Neural-network predictions (not calculations)

Compound  Functional  Remark  Result
GaOxNy glass (N/(N+O) = 0.28)  ML-r²SCAN  a learned potential made the glass  estimated gap with tail states 2.4 eV
Ga13S17Se46Si10Te14 glass  ML-r2SCAN+D3  a learned potential made the glass  estimated gap without tail states 1.4 eV
amorphous Si51Al41Ta8 oxide  ML-HSE06  a learned potential made the glass  estimated gap with tail states 5.4 eV
amorphous Ge20Sb30Se50  ML-HSE06  a learned potential made the glass  estimated gap without tail states 1.7 eV
Al0.5Sr0.43Ti0.07O1.32 glass  ML-HSE06  a learned potential made the glass  estimated gap with tail states 4.8 eV
Si0.74Ta0.26OxNy glass (N/(N+O) = 0.22)  ML-HSE06  a learned potential made the glass  estimated gap with tail states 3.5 eV
amorphous Ge16Se57S27  ML-HSE06  a learned potential made the glass  estimated gap without tail states 2.6 eV
amorphous Si87Sc13 oxynitride with 10% N  ML-r²SCAN  a learned potential made the glass  estimated gap with tail states 3.8 eV